Estimated by a model fitted to DFT

wurtzite GaN (space group P63mc), As on N's site next to Mo on Ga's site by ML-HSE06 -> pair binding energy for (As_N–Mo_Ga) (q = +2) formed from As_N (q = 0) + Mo_Ga (q = +2) (isolated defects minus complex) 0.48 eV
bixbyite In2O3 (space group Ia-3), Mn diffusing interstitially, +4 charge state by ML-estimated r²SCAN -> migration barrier 1.37 eV